## Os8Ta12C11 [P-3]
ML-DFT (r2SCAN) results
formation energy from the elements: -0.40 eV atom⁻¹

## Zr3Y3Tb2Br2N3O8 [P1]
ML-DFT (r2SCAN) results
formation energy from the elements: -3.09 eV atom⁻¹

## Ir3Pt [Pmmn]
ML-DFT (r2SCAN) results
formation energy from the elements: 0.08 eV atom⁻¹

## HgIn15O24 [P1]
ML-DFT (r2SCAN) results
formation energy from the elements: -1.71 eV atom⁻¹

## HfMnNaS4 [Cm]
ML-DFT-PBEsol results
formation energy from the elements: -1.15 eV atom⁻¹

## calcium pentafluoroaluminate (CaAlF5) [C2/c]
ML-r2SCAN+rVV10 results
formation energy from the elements: -3.92 eV atom⁻¹

## FeMnO2 [I-42d]
ML-DFT-PBEsol results
formation energy from the elements: -1.25 eV atom⁻¹

## NbCo4Ge3C3 [P-3m1]
ML-DFT (r2SCAN) results
formation energy from the elements: 0.03 eV atom⁻¹

## Ta4BiKO4F16 [Pnn2]
ML-DFT (r2SCAN) results
formation energy from the elements: -3.30 eV atom⁻¹

## W7O17(PO4)2 [P21/c]
ML-r2SCAN+U results
formation energy from the elements: -2.24 eV atom⁻¹

## ScAuMgO3 [R3m]
ML-HSEsol results
formation energy from the elements: -2.53 eV atom⁻¹

## Zn2Ni6Y3 [Im-3m]
ML-r2SCAN+rVV10 results
formation energy from the elements: -0.41 eV atom⁻¹

## Rh2Pd2LaHf2As4 [Pm]
ML-DFT (r2SCAN) results
formation energy from the elements: -0.98 eV atom⁻¹

## Zn2PF [Pnma]
ML-DFT (r2SCAN) results
formation energy from the elements: -1.07 eV atom⁻¹

## CrGa4Ge [P2221]
ML-DFT (r2SCAN) results
formation energy from the elements: 0.05 eV atom⁻¹

## Ti3Sc8Hf21Si32 [P4_2/mmc]
ML-r2SCAN+rVV10 results
formation energy from the elements: -0.81 eV atom⁻¹

## Sc2SiS [Cmcm]
ML-r2SCAN+rVV10 results
formation energy from the elements: -1.51 eV atom⁻¹

## Sc2SiTe5Se [P-1]
ML-r2SCAN+D4 results
formation energy from the elements: -0.89 eV atom⁻¹

## SrCuP [P63/mmc]
ML-r2SCAN+rVV10 results
formation energy from the elements: -0.97 eV atom⁻¹

## MgLu6N4 [Cmcm]
ML-DFT (r2SCAN) results
formation energy from the elements: -1.44 eV atom⁻¹

## Au6Ni6InTmSr2 [P6/mmm]
ML-DFT (r2SCAN) results
formation energy from the elements: -0.39 eV atom⁻¹

## V3Mn2Ti3GeO18 [P-1]
ML-r2SCAN+U results
formation energy from the elements: -2.55 eV atom⁻¹

## RbThS2F [P21/m]
ML-r2SCAN+rVV10 results
formation energy from the elements: -2.65 eV atom⁻¹

## Na4Mg4Sb3As [Pmn21]
ML-r2SCAN+rVV10 results
formation energy from the elements: -0.66 eV atom⁻¹

## MnC4N4H20Te2 [C2/c]
ML-r2SCAN+rVV10 results
formation energy from the elements: -0.23 eV atom⁻¹

## SnTiS3 [Pnma]
ML-DFT (r2SCAN) results
formation energy from the elements: -1.11 eV atom⁻¹

## NaCrSb [P4/nmm]
ML-r2SCAN+rVV10 results
formation energy from the elements: -0.28 eV atom⁻¹

## Cs4VCo6Te4Se8 [Ibam]
ML-DFT (r2SCAN) results
formation energy from the elements: -0.69 eV atom⁻¹

## Pd3Tl2HfRb6I24 [P-1]
ML-r2SCAN+rVV10 results
formation energy from the elements: -0.91 eV atom⁻¹

## Ho3PON4 [I4/mcm]
ML-DFT (r2SCAN) results
formation energy from the elements: -2.09 eV atom⁻¹

## ZnBaTe2O7 [P-3m1]
ML-DFT (r2SCAN) results
formation energy from the elements: -1.59 eV atom⁻¹

## GaSr3 [P6_3/m]
ML-DFT-PBEsol results
formation energy from the elements: -0.18 eV atom⁻¹